Output of a DFT surrogate for real and hypothetical materials.

According to ML-r²SCAN, Sc₂IrAl₈ [P4/mmm, No. 123] has a Young's modulus of elasticity of 182 GPa.
At the ML-r2SCAN+rVV10 level, Ca₃SnSe₂S₂ [Cm, No. 8] shows a Young's modulus of elasticity of 77 GPa.